crystal & space group & theory & remark & maximum zone-center phonon frequency (no LO-TO splitting) [cm-1] \\
\hline
AsCrSe & Pca2$_{1}$, No. 29 & ML-DFT-r2SCAN & without LO-TO splitting & 287 \\
BiMoO4 & Pna21 & ML-r²SCAN+U & without LO-TO splitting & 836 \\
AcBaGa$_{5}$O$_{10}$ & R-3, No. 148 & ML-DFT-r2SCAN & without LO-TO splitting & 790 \\
In2HgBi2Se7 & Cm & ML-r²SCAN+rVV10 & without LO-TO splitting & 217 \\
Hf$_{2}$PuS$_{6}$ & F-43m, No. 216 & ML-r²SCAN+rVV10 & without LO-TO splitting & 335 \\
NaLuP2Te6 & P-1 & ML-DFT-r2SCAN & without LO-TO splitting & 404 \\
AlTe$_{2}$Y & Pm, No. 6 & ML-DFT-r2SCAN & without LO-TO splitting & 292 \\
Ba4Sb2O9 & P63/m & ML-DFT-r2SCAN & without LO-TO splitting & 725 \\
FeNbO$_{4}$ & P-31m, No. 162 & ML-r²SCAN+U & without LO-TO splitting & 811 \\
BaCaMgAsSb & Cmc21 & ML-r²SCAN+rVV10 & without LO-TO splitting & 272 \\
Sr3Mn12Mo3O25F14 & Cc & ML-r²SCAN+U & without LO-TO splitting & 878 \\
ScRh3C & Pm-3m & ML-DFT-r2SCAN & without LO-TO splitting & 404 \\
Ba4Lu3Ga3TeO12 & I-43m & ML-r²SCAN+D4 & without LO-TO splitting & 768 \\
N$_{3}$Zr$_{4}$ & Cmmm, No. 65 & ML-DFT-r2SCAN & without LO-TO splitting & 559 \\
Na2Hf3O6(O2) & Cmcm & ML-DFT-HSE06 & without LO-TO splitting & 954 \\
O$_{4}$VY & I4$_{1}$/a, No. 88 & ML-DFT-r2SCAN & without LO-TO splitting & 863 \\
In$_{2}$O$_{7}$Pt$_{2}$ & P1, No. 1 & ML-DFT-r2SCAN & without LO-TO splitting & 714 \\
KTlSc2S4 & P-6m2 & ML-DFT-r2SCAN & without LO-TO splitting & 351 \\
Ge$_{2}$O$_{7}$Sm$_{2}$ & Fd-3m, No. 227 & ML-DFT-HSE06 & without LO-TO splitting & 754 \\
BaO$_{5}$Zr$_{2}$ & P2$_{1}$/c, No. 14 & ML-r²SCANh & without LO-TO splitting & 786 \\
F$_{6}$HfLiRb & P-31c, No. 163 & ML-r²SCAN+rVV10 & without LO-TO splitting & 611 \\
CoGeO$_{6}$Rh & P4$_{2}$nm, No. 102 & ML-r²SCAN+U & without LO-TO splitting & 778 \\
Cs$_{3}$HMo$_{2}$O$_{8}$ & C2/m, No. 12 & ML-DFT-r2SCAN & without LO-TO splitting & 2460 \\
Bi$_{2}$CaMg$_{2}$ & P-3m1, No. 164 & ML-r²SCAN+rVV10 & without LO-TO splitting & 240 \\